# Predictions of a model fitted to DFT for real and hypothetical materials (not first-principles results)

ML-r2SCAN gives amorphous zirconium hafnium aluminum oxide (Hf/(Zr+Hf+Al) = 0.23, Al/(Zr+Hf+Al) = 0.09) (remark: a learned potential made the glass) a total dielectric constant (electronic + ionic) of 21.6. ML-r2SCAN gives a-Se-As-Ge (27 at.% As and 15 at.% Ge, balance Se) (remark: a learned potential made the glass) a total dielectric constant (electronic + ionic) of 9.7. ML-r2SCAN gives amorphous indium silicon tantalum titanium oxide (Si/(In+Si+Ta+Ti) = 0.31, Ta/(In+Si+Ta+Ti) = 0.3, Ti/(In+Si+Ta+Ti) = 0.04) (remark: a learned potential made the glass) a total dielectric constant (electronic + ionic) of 12.0. ML-r2SCAN gives amorphous 79Al₂O₃-11.4Nb₂O₅-9.5TiO₂ (mol%) (remark: a learned potential made the glass) a total dielectric constant (electronic + ionic) of 11.0. ML-r2SCAN gives amorphous Ti77Lu23 oxide (remark: a learned potential made the glass) a total dielectric constant (electronic + ionic) of 26.2. ML-r2SCAN predicts that amorphous Zn93Si7 oxynitride with 43% N (remark: a learned potential made the glass) has a total dielectric constant (electronic + ionic) of 13.4. ML-r2SCAN gives a-Se-Sb-Ge-Te (32 at.% Sb, 9 at.% Ge and 6 at.% Te, balance Se) (remark: a learned potential made the glass) a total dielectric constant (electronic + ionic) of 22.3. ML-r2SCAN predicts that a-SiBiCaON (34.2 at.% Si, 5.9 at.% Bi, 2.1 at.% Ca, 14.4 at.% O and 43.3 at.% N) (remark: a learned potential made the glass) has a total dielectric constant (electronic + ionic) of 10.3. ML-r2SCAN predicts that amorphous lanthanum silicon strontium oxide (Si/(La+Si+Sr) = 0.42, Sr/(La+Si+Sr) = 0.08) (remark: a learned potential made the glass) has a total dielectric constant (electronic + ionic) of 15.1. ML-r2SCAN gives a-Se-Ge-Sb (14 at.% Ge and 6 at.% Sb, balance Se) (remark: a learned potential made the glass) a total dielectric constant (electronic + ionic) of 9.7. ML-r2SCAN gives amorphous Hf48Al42Zr10 oxide (remark: a learned potential made the glass) a total dielectric constant (electronic + ionic) of 15.5. ML-r2SCAN gives amorphous As70Ge30 oxynitride with 37% N (remark: a learned potential made the glass) a total dielectric constant (electronic + ionic) of 9.9. ML-r2SCAN gives amorphous silicon hafnium phosphorus oxide (Hf/(Si+Hf+P) = 0.27, P/(Si+Hf+P) = 0.18) (remark: a learned potential made the glass) a total dielectric constant (electronic + ionic) of 6.01. ML-r2SCAN predicts that a-BiON (41.4 at.% Bi, 51.6 at.% O and 7 at.% N) (remark: a learned potential made the glass) has a total dielectric constant (electronic + ionic) of 25.6. ML-r2SCAN predicts that a-Se-As-Sn (23 at.% As and 10 at.% Sn, balance Se) (remark: a learned potential made the glass) has a total dielectric constant (electronic + ionic) of 11.7. ML-r2SCAN predicts that amorphous Ge84Ca16 oxide (remark: a learned potential made the glass) has a total dielectric constant (electronic + ionic) of 7.8.